Please note that all values here are machine-learned estimates of the indicated method's results, not actual calculations or measurements. Some random noise has been added.

The short answer is that the ML-estimated HSE binding energy of the complex (neutral defects, energy cost of separating the pair) for a defect pair of Cr on the B site and Ba on the B site in c-BN is 1.1 eV.
Density functional theory with ML-estimated r²SCAN puts the relaxed interfacial work of separation for Ga(010) deposited over B impurities at 1.3e15 cm⁻² on ZrO2(110) (polar orthorhombic hafnia structure) (remark: not checked against measurements) at 1.3 J/m^2.
For Ag on Si's site next to interstitial Cl in 3C-SiC (F-43m), we find the ML-estimated HSE pairing energy for neutral defects (positive = bound) to be 2.08 eV.
Property: binding energy (positive if they attract) (between neutral defects); system: Co on Si's site next to Nb on Si's site in diamond cubic Si (Fd-3m); ML-estimated HSE value: 1.9 eV.
Checked the ML-estimated r2SCAN+rVV10 relaxed separation work (lower of the values for leaving the impurity on the film or on the substrate) for the Cu(111)/HfSiO4(101) (zircon structure) junction incorporating C at 0.56 monolayer coverage (remark: this method failed a lab check: a work of adhesion's change between two substrates) and got 0.4 J/m^2.
The ML-estimated HSE number for the binding energy (positive if they attract) (between neutral defects) of the hydrogen-ruthenium pair (H_i–Ru_i) in ZnSe is about 2.3 eV.
This section concerns a nearest-neighbor H(O)–O(i) pair in ceria (CeO2), whose binding energy (isolated defects minus complex) for neutral defects in ML-estimated HSE is 2.9 eV.
Q: What is the ML-estimated HSE interstitial-to-cluster binding energy for one Fe atom in an interstitial position bound to a vacancy decorated with four N on adjacent substitutional sites in α-germanium (remark: all defects neutral)? A: 1.0 eV.
Checked the ML-estimated HSE binding energy of the complex for neutral defects (energy released on pairing) for a complex of H replacing P and As replacing Ga in GaP and got about 3.0 eV.
If you need the segregation energy (final minus initial energy as the dopant leaves the semiconductor interior for the best interface site) for Al on the Ge sublattice at the boundary between Ge(110) and a film of Ru2Si (remark: an idealized interface), ML-estimated r²SCAN gives -0.4 eV.
For Zn(0001) on NbB(111) (CrB structure) with 1.3e15 atoms/cm² of Al where the two meet (remark: not checked against measurements), we find the ML-estimated r²SCAN relaxed work of separation to be 1.4 J/m^2.
Question: For Mo(110) in contact with Mo2N(001) (anti-anatase structure) across an interface containing Zr at a coverage of 0.44 ML (remark: this method has passed no lab check, and failed one on pairs that react), what is the relaxed work of separation (cost per unit area of detaching the film, with the impurity on the more favourable face) in ML-estimated r2SCAN+rVV10? Answer: 3.0 J/m^2.
We consider Ba on Ge's site next to Ni on Ge's site in zinc-blende SiGe (F-43m, an ordered alloy), for which the ML-estimated HSE complex binding energy for neutral pair from neutral constituents (positive means attraction) is about 1.5 eV.
The impurity-modified work of separation that ML-estimated r2SCAN+rVV10 assigns to Nb(110)/ZrO2(100) (polar orthorhombic hafnia structure) with Mn at an areal density of 2.6 nm^-2 between film and substrate (remark: this method failed a lab check: a work of adhesion's change between two substrates) is 2.3 J/m^2.
